These calculated values have been blurred a little, so none is exact

alpha-quartz SiO2 in P3221, Hf on Si's site next to a vacancy of Si by approximate hybrid DFT (HSE06) (remark: Hf_Si–v_Si can rearrange into a lower defect) → binding energy E_b (neutral defects, positive if bound) 2.32 eV
hafnium zirconate (HfZrO4) in Pc, #7, substitutional La on the Hf site neighboring substitutional Ta on the Hf site, ordered alloy phase by approximate hybrid DFT (HSE06) → binding energy E_b (La(Hf) (q = -1) + Ta(Hf) (q = +1) -> (La(Hf)–Ta(Hf)) (q = 0), positive if bound) 0.48 eV